Crystal; Space group; System; Theory; Remark; Result
Ba3Ti3Al6MoW7; R-3m; -; ML-r2SCAN; -; lowest plasmon 14.2 eV
Ag4Au5Ga; #12; -; ML-r2SCAN; -; unscreened plasma energy of free electrons 7.13 eV
K3Mg2H7; #139; -; ML-r2SCAN; -; cohesive energy 2.21 eV/atom
perovskite erbium chromite; -; -; ML-r²SCAN+U; -; vibrational free energy (100 K) 67.0 meV/atom
LuCu2O4; C2/c; -; ML-r²SCAN shifted to the HSE06 gap; -; efficiency of an ideal solar cell 0.5 μm thick by direct absorption 24.1 %
TlAgPdBr5; #15; -; ML-r²SCAN+rVV10; -; minimum lattice thermal conductivity 0.263 W/(m K)
Ba2Mg2Cu3W2O12; #156; -; ML-r2SCAN; -; Debye temperature of the mean phonon frequency 627 K
SrGa4O7; #31; -; ML-r2SCAN; -; largest longitudinal g 227 mV m/N
EuTm6Al3Co6; Immm; -; ML-r2SCAN; -; elastic constant (C44) 32.2 GPa
Ca3Mg2Pd9; Immm; -; ML-r2SCAN; -; daylight through a 10 nm film 29.7 %
MgZnTe2; #122; Co at the Mg position (Co_Mg), defect formation energy minimized over growth conditions; ML-r²SCAN+rVV10 with HSE06 band edges; further charges may be stable; formation energy with Fermi level at valence band top (charge 0) 0.45 eV
CoIrO4; #65; -; ML-PBE0; -; lead of parallel spins over the best other order -7 meV per magnetic atom
YZr3Ta2Ni12Pt6; #64; -; ML-r2SCAN; -; interband ε2 (1.5 eV) 37.9
TlSrVO4; Pnma; -; ML-r2SCAN; -; distance to the next valence band 0.010 eV
Ra17Sb8TeO38; Pbca; -; ML-r2SCAN; -; electron polaron mass 0.81 m_e
Ag2NiSrF6; P21/c; -; ML-r²SCAN shifted to the HSE06 gap; -; Abbe number 55.0
hafnium tungstate; #198; neutral O monovacancy (V_O); ML-HSE06; -; change of the net moment by a vacancy 0.021 μB
Ca6Zn2Fe3Ir6O22; #166; -; ML-r²SCAN+rVV10; -; largest atomic moment 3.67 μB
AgAlSbSe; #24; -; ML-r²SCAN shifted to the HSE06 gap; -; refractive index at 589 nm 3.30
CaSnCl4; C2/m; -; ML-r²SCAN+rVV10 shifted to the HSE06 gap; -; refractive index at 589 nm 1.99
Ba2Rh5B4; Fmmm; -; ML-r2SCAN; -; reflectance (450 nm) 41.8 %
CaPt2Ga5; #71; -; ML-r2SCAN; -; daylight through a 10 nm film 20.4 %
Cu2MgI4; #121; -; ML-DD-r²SCANH with spin-orbit coupling; -; excess of the least direct gap over the band gap by DD-r2SCANH 0.000 eV
BaLi2V4O12; #125; -; ML-r2SCAN; -; isochoric specific heat at 298 K 0.639 J/(g K)